Surrogate-model predictions

At the ML-predicted r2SCAN+rVV10 level, C2/m NbSb2(10-1) on P-3m1 Tm2O2S(0001) (remark: this method failed a lab check: work of separation) shows a work per unit area to separate the interface into two free surfaces of 0.7 J/m^2.
According to ML-predicted r2SCAN+rVV10, Pt(111) on top of Gd2BiO2(001) has a work per unit area to separate the interface into two free surfaces of 3.9 J/m^2.
According to ML-predicted r2SCAN+rVV10, LaOBr(001) on top of Zn2SnO4(001) [spinel (100)] has a work per unit area to separate the interface into two free surfaces of 0.3 J/m^2.
At the ML-predicted r2SCAN+rVV10 level, IrGe(011) on top of SrGeO3(11-1) (remark: this method failed a lab check: work of separation) shows a work per unit area to separate the interface into two free surfaces of 0.7 J/m^2.